tetragonal Sc5NTe4 in I4/m was studied in ML-r2SCAN+rVV10, where its estimated electronic band gap equals 0.00 eV.
triclinic YFe15InSi15O48 in P1 was studied in ML-r2SCAN+U, where its estimated electronic band gap equals 2.32 eV.